Estimates for ideal, clean interfaces

Within estimated r2SCAN+rVV10, the hexagonal Dy (10-10)/monoclinic Ga2O3 (100) interface (remark: this method failed a lab check: work of separation) is found to have an ideal work of separation of 2.1 J/m2. Within estimated r2SCAN+rVV10, the Pt (001)–FeB-structured TiB (101) interface (remark: this method has passed no lab check, and failed one on pairs that react) is found to have an ideal work of separation of 5.1 J/m2. the tetragonal TiAl3 (101)/orthorhombic CuSbS2 (100) interface was studied in estimated r2SCAN+rVV10 (remark: this method failed a lab check: work of separation), where its ideal work of separation equals 2 J/m2. Within estimated r2SCAN+rVV10, the tetragonal Hf3Ge (110)/cubic Si (110) interface (remark: this method failed a lab check: work of separation) is found to have an ideal work of separation of 3.9 J/m2.